Within ML-r2SCAN+rVV10 with HSE06 band edges, the cubic K2O (110)/cubic BaZrO3 (100) heterojunction is found to have a VBO (K2O relative to BaZrO3) of 0.9 eV.